Surrogate-model predictions

cubic HfC(100)/scheelite-type CaWO₄(001) junction by estimated r²SCAN+rVV10 (remark: this method failed a lab check: work of separation) → interfacial work of separation 1.42 J/m^2
P-3m1 Sb2Te(0001) on Pnma LaInO3(110) by estimated r²SCAN+rVV10 (remark: this method failed a lab check: work of separation) → interfacial work of separation 0.39 J/m^2
tetragonal TaMoN(001)/orthorhombic ScGe(111) junction by estimated r²SCAN+rVV10 → interfacial work of separation 1.37 J/m^2
I4/m Nb4N5(100) on P-421m BaS3(100) by estimated r²SCAN+rVV10 (remark: this method failed a lab check: work of separation) → interfacial work of separation 2.35 J/m^2
face-centered cubic Ag(111)/tetragonal Hf₃Ge₂(100) junction by estimated r²SCAN+rVV10 → interfacial work of separation 2.3 J/m^2
Sn(100)/rock salt-structured TiC(110) interface by estimated r²SCAN+rVV10 (remark: this method has passed no lab check, and failed one on pairs that react) → interfacial work of separation 2.51 J/m^2
hexagonal Cr₂AlC(0001)/tetragonal Ti₂N(111) junction by estimated r²SCAN+rVV10 → interfacial work of separation 4.65 J/m^2
cubic Rb₂TeCl₆(100)/tetragonal WO₃(001) junction by estimated r²SCAN+rVV10 → interfacial work of separation 0.17 J/m^2
cubic ZrN(100)/cubic ZrRu(111) junction by estimated r²SCAN+rVV10 → interfacial work of separation 3.06 J/m^2
CrB-type TaB(010)/rhombohedral SrNiF₆(11-20) junction by estimated r²SCAN+rVV10 (remark: this method failed a lab check: work of separation) → interfacial work of separation 5.24 J/m^2
cubic SrPd₂(111)/antifluorite Rh₂P(110) junction by estimated r²SCAN+rVV10 → interfacial work of separation 2.21 J/m^2
TiO₂(101) [I4₁/amd]/orthorhombic Au₂O₃(010) junction by estimated r²SCAN+rVV10 → interfacial work of separation 2.2 J/m^2
TiSi₂(010) [Fddd]/orthorhombic IrGe(101) junction by estimated r²SCAN+rVV10 → interfacial work of separation 3.25 J/m^2
hexagonal Pt₂Si₃(0001)/orthorhombic Hf₃AlN(010) junction by estimated r²SCAN+rVV10 → interfacial work of separation 4.02 J/m^2
orthorhombic SrSn(001)/tetragonal Mn₂Au(110) junction by estimated r²SCAN+rVV10 → interfacial work of separation 1.42 J/m^2
cubic LaS(100)/rhombohedral HgIn(11-20) junction by estimated r²SCAN+rVV10 → interfacial work of separation 1.29 J/m^2
orthorhombic HfSi(001)/tetragonal Hf₃Si₂(110) junction by estimated r²SCAN+rVV10 → interfacial work of separation 3.47 J/m^2
orthorhombic CdP₂(100)/wurtzite-derived Zn₂PN₃(100) junction by estimated r²SCAN+rVV10 → interfacial work of separation 1.01 J/m^2
tetragonal FePt(100)/cubic LaH₂(110) junction by estimated r²SCAN+rVV10 → interfacial work of separation 2.46 J/m^2
CsCl-type TiRe(100)/cubic NaF(100) junction by estimated r²SCAN+rVV10 (remark: this method failed a lab check: work of separation) → interfacial work of separation 1.3 J/m^2
P-3m1 PdTe2(0001) on P21/m TaSe3(10-2) by estimated r²SCAN+rVV10 → interfacial work of separation 0.34 J/m^2
B2 ThTe(110)/trigonal TiTe₂(0001) junction by estimated r²SCAN+rVV10 → interfacial work of separation 1.07 J/m^2
Pm-3m LaMg(110) on P6422 TaSi2(10-10) by estimated r²SCAN+rVV10 → interfacial work of separation 2.97 J/m^2
P21/c MoO2(100) on P-3m1 Ba5Ta4O15(0001) by estimated r²SCAN+rVV10 (remark: this method failed a lab check: work of separation) → interfacial work of separation 0.63 J/m^2
Pm-3m Pd3Sn(100) on Fm-3m SnTe(100) by estimated r²SCAN+rVV10 (remark: this method failed a lab check: work of separation) → interfacial work of separation 2.18 J/m^2
rhombohedral Bi(0001)/hexagonal WB₂(0001) junction by estimated r²SCAN+rVV10 → interfacial work of separation 1.59 J/m^2
body-centered cubic K(111)/D88 Ti₅Si₃(0001) junction by estimated r²SCAN+rVV10 → interfacial work of separation 1.09 J/m^2
Pt3Sn(111) on ZrO2-ended BaZrO3(001) (cubic perovskite structure) by estimated r²SCAN+rVV10 (remark: this method failed a lab check: a work of adhesion's change between two substrates) → interfacial work of separation 1.14 J/m^2
Sr(111) on ReB2(11−20) (rhenium diboride structure) by estimated r²SCAN+rVV10 (remark: this method has passed no lab check, and failed one on pairs that react) → interfacial work of separation 2.58 J/m^2
P63/mmc Hf(10-11) on Cmc21 WP2(010) by estimated r²SCAN+rVV10 → interfacial work of separation 3.85 J/m^2
hexagonal Zr₅Al₃C(10-10)/cubic CoAl(110) junction by estimated r²SCAN+rVV10 → interfacial work of separation 3.66 J/m^2
hexagonal Cd(0001)/cubic MgS(100) junction by estimated r²SCAN+rVV10 (remark: this method failed a lab check: work of separation) → interfacial work of separation 0.44 J/m^2